Predictions of a model fitted to DFT

Calculations on glassy ZrGeSb (atomic ratio Zr:Ge:Sb = 80:6:14) with ML-r2SCAN with HSE06's shift (remark: a learned potential made the glass; this method failed a lab check) yield a predicted Tauc band gap of 2.62 eV.
Calculations on amorphous Ge16Co13Se71 with ML-r2SCAN with HSE06's shift (remark: a learned potential made the glass; this method failed a lab check) yield a predicted Tauc band gap of 1.66 eV.
Calculations on amorphous Nb76K24 oxynitride with 50% N with ML-r2SCAN with HSE06's shift (remark: a learned potential made the glass; this method failed a lab check) yield a predicted Tauc band gap of 2.94 eV.
With ML-r2SCAN with HSE06's shift, we obtain for amorphous Ge35Se32As33 (remark: a learned potential made the glass; this method failed a lab check) a predicted Tauc band gap of 0.85 eV.
Calculations on Hf<sub>28.5</sub>Sc<sub>5.8</sub>O<sub>65.7</sub> glass with ML-r2SCAN with HSE06's shift (remark: a learned potential made the glass; this method failed a lab check) yield a predicted Tauc band gap of 5.46 eV.
With ML-r2SCAN with HSE06's shift, we obtain for amorphous Sb48Si12Se32Te8 (remark: a learned potential made the glass; this method failed a lab check) a predicted Tauc band gap of 0.63 eV.
Calculations on Ta<sub>15.6</sub>Zr<sub>8.5</sub>Sr<sub>4.8</sub>Mg<sub>5.1</sub>O<sub>66</sub> glass with ML-r2SCAN with HSE06's shift (remark: a learned potential made the glass; this method failed a lab check) yield a predicted Tauc band gap of 4.95 eV.
Calculations on Al<sub>16</sub>P<sub>11.3</sub>Si<sub>6.8</sub>O<sub>65.9</sub> glass with ML-r2SCAN with HSE06's shift (remark: a learned potential made the glass; this method failed a lab check) yield a predicted Tauc band gap of 6.95 eV.